# Machine-learning estimates (not first-principles results)

Compound, Symmetry, System, Functional, Remark, Result
Nb(110) in contact with GeO2(0001) (quartz type), -, -, ML-r²SCAN+rVV10 with HSE06 band edges, -, electron barrier height 0.78 eV
Y4As2Se3, C2/m, -, ML-GW (G0W0@HSE06), -, estimated energy band gap 1.37 eV
"Ti-B-Hf metallic glass (8 at.% B and 5 at.% Hf, balance Ti)", -, -, ML-r²SCAN, a learned potential made the glass, formation energy 0.03 eV atom⁻¹
bilayer V2AgS4, -, -, ML-r²SCAN+rVV10, this method failed a lab check, interfacial work of separation 0.438 J m⁻²
Cs1 Rb1 Sc3 Te6, "Pm, no. 6", -, ML-r²SCAN+rVV10, -, ΔH_f -1.39 eV atom⁻¹
Pa3UO8, R-3m, "neutral Pa vacancy, Pa-rich", ML-r²SCAN, -, defect formation enthalpy ΔH_f 3.65 eV
Ba2 Ca1 Ga2 O6, "I4/mmm, no. 139", -, ML-r²SCAN, -, estimated energy band gap 1.72 eV
As1 Be2 F2 Li1, "P2_1/m, no. 11", -, ML-r²SCAN, -, hole effective mass m_h* 0.63 mₑ
film of AlRu on a-SiO2, -, -, ML-r²SCAN, a learned potential made the glass; this method failed a lab check, effective work function of the metal on the dielectric 4.03 eV
"film of largely disordered CrHf on a-Al2O3, with 7 O/nm² at the interface", -, -, ML-r²SCAN, a learned potential made the glass, ideal work of separation with unrelaxed surfaces 2.93 J m⁻²
natisite-type Li2TiGeO5, -, -, ML-B3LYP, without LO-TO splitting, top zone-centre optical mode 917 cm-1
Ti3NbVO11, P21/m, -, ML-r²SCAN+rVV10, -, hole effective mass m_h* 3.15 mₑ
Ti3InTe2S6, P-62m, -, ML-r²SCAN, -, compression modulus 31.8 GPa
Ba1 Be1 Sn1, "P6_3/mmc, no. 194", (20-23) facet, ML-r²SCAN+rVV10, -, surface energy γ 0.84 J m⁻²
IrSn/GaAs(001) Schottky contact, -, -, ML-r²SCAN with HSE06 band edges, this method failed a lab check, electron barrier height 0.71 eV
amorphous hafnium yttrium aluminum oxide (Hf0.58Y0.34Al0.08O1.79), -, -, ML-r²SCAN+rVV10, a learned potential made the glass, Young's modulus 136 GPa